These calculated values have been blurred a little, so none is exact

baddeleyite-type hafnium dioxide, V<sub>O</sub>-In<sub>Hf</sub> associate by approximate HSE06 => E<sub>CBM</sub> - E(−/2−) 0.02 eV